Estimated by a model fitted to DFT

ML-predicted r2SCAN+rVV10 predicts that orthorhombic FeB(210) grown on orthorhombic Sr2Si(001) (remark: this method failed a lab check: work of separation) has a work of separation of 1.7 J/m².